# Machine-learning estimates for known or invented materials (not calculations)

Ti3Be on amorphous Al2O3 with 2 O/nm² between them by ML-r²SCAN (remark: a learned potential made the glass; this method failed a lab check) => metal gate effective work function 3.7 eV